Machine-learning estimates, not calculations

Compound & Space group & Case & Functional & Result \\
\hline
Si & - & substitutional Ba on the Si sublattice diffusing with a Si vacancy, q = +2, diamond-cubic & ML-predicted r2SCAN & diffusion barrier 2.4 eV \\
3C-SiC & - & interstitial Co atom in the +2 charge state & estimated r2SCAN & migration energy 2.52 eV \\
Ga2O3 & C2/m & Mn_i^+1, β-phase & estimated r2SCAN & energy barrier for diffusion (excluding formation) 0.32 eV \\
wurtzite AlN & - & Sb on the Al site paired with a Al vacancy, q = -3 & estimated HSE06 & migration energy 2.73 eV \\
LaAlO3 & R-3c & H interstitial in charge state -1, rhombohedral & ML-estimated r2SCAN & migration barrier 0.94 eV \\
TaC & Fm-3m & Au migration by the vacancy mechanism, rock-salt, on C's site, paired with a vacancy of C & ML-r2SCAN & hopping barrier for long-range diffusion 4.02 eV \\
CdTe & F-43m & Ti_i with charge +1, zinc-blende & surrogate r2SCAN & migration barrier 1.02 eV \\
La2O3 & P-3m1 & Si_int(-2), hexagonal & surrogate HSE06 & migration enthalpy 1.15 eV \\